Machine-learning estimates for known or invented materials (not first-principles results)

With ML-r²SCAN, we obtain for ScRuGa₂(010) surface [No. 55] a work function of 3.9 eV.
Calculations on the (110) surface of Rh3Ag7 [Im-3m] with ML-r²SCAN yield a work function of 4.5 eV.
Calculations on the (111) surface of Eu7Nb11Al4Pt14 [Fd-3m] with ML-r²SCAN yield a work function of 3.3 eV.
With ML-r²SCAN+U, we obtain for Sr₄Ca₂Eu₃Sb₄As₂(100) surface [No. 12] a work function of 2.5 eV.